| crystal | space group | system | method | surface energy [J/m²] |
|---|---|---|---|---|
| (012) Zr3TeO8 surface | P21 | - | ML-r2SCAN | 0.9 |
| Ag4Zn2Al5 | C2/m | (100) surface | ML-r2SCAN | 0.8 |
| (010) Cu2Zn3Ga2S2Cl6 surface | C2/c | - | ML-r2SCAN | 0.2 |
| PtNi2 | I4/mmm | (110) surface | ML-r2SCAN | 2.0 |
| (10-10) La2GeBr2 surface | P-3m1 | - | ML-r²SCAN+rVV10 | 0.5 |
| (011) Lu3TaO7 surface | Cmcm | - | ML-r2SCAN | 1.1 |
| CaAu2Al | P63/mmc | (10-13) surface | ML-r2SCAN | 1.0 |
| Na2LaO(PO4) | Pna21 | (100)-oriented surface | ML-r2SCAN | 0.7 |